Surrogate-model predictions

compound & symmetry & case & method & remark & result \\
\hline
zinc-blende SiGe & - & nearest-neighbor pair of a Fe_i interstitial and N at a Si site, an ordered alloy & estimated HSE06 & - & binding energy (positive if they attract) (N_Si(0) + Fe_i(+1) → N_Si–Fe_i(+1)) 0.68 eV \\
silicon & - & interstitial Cu atom next to substitutional Ag on the Si site & ML-HSE06 & - & neutral-state association energy 1.23 eV \\
bulk 2H-MoS2 & - & Be_Mo-Ti_Mo pair & ML-HSE06 & shallow levels aren't counted & -2/-3 level relative to the VBM 1.19 eV \\
zircon, ZrSiO4 & - & first-neighbour pair formed by the Sc_Si substitutional defect and a single Ca atom replacing Zr & ML-estimated HSE06 & - & reaction energy gain for Ca_Zr(-2) + Sc_Si(-1) → Ca_Zr–Sc_Si(-3) -0.69 eV \\
β-Si3N4 & - & As_N-Ti_Si complex & estimated HSE06 & shallow levels aren't counted & transition level for +2/+1 relative to the VBM 0.86 eV \\
Hf0.5Zr0.5O2 in hafnia's polar orthorhombic form, with Hf and Zr in alternate (001) planes & - & Ca on Zr's site next to Te on O's site & ML-estimated HSE06 & shallow levels aren't counted & thermodynamic +4/+2 level above the valence band 1.46 eV \\
zinc-blende GaSb & - & +3 state of the Y_Ga–V_Ga complex & surrogate r2SCAN & - & long-range migration barrier 1.85 eV \\
zinc-blende BAs & - & Ga_B-O_As complex & ML-HSE06 & shallow levels aren't counted & +1/0 level relative to the VBM 0.62 eV \\
wurtzite ZnO & P63mc & Ge on the Zn site next to an I_O substitution & ML-HSE06 & - & fixed-charge binding energy (q = +1) 0.22 eV \\
monoclinic ZrO2 & - & N_O-Ni_Zr complex & estimated HSE06 & shallow levels aren't counted & thermodynamic charge transition level (+3/+2) from the valence band 1.53 eV \\
zinc-blende InP & - & Na atom occupying an In site beside Na in place of one In atom & ML-predicted HSE06 & - & energy lowering upon pairing, Na_In(-1) + Na_In(-1) → Na_In–Na_In(-2) 0.3 eV \\
rutile SnO2 & P42/mnm & Si on Sn's site next to interstitial N & surrogate HSE06 & shallow levels aren't counted & (+2/+1) level measured from the valence band maximum 1.5 eV \\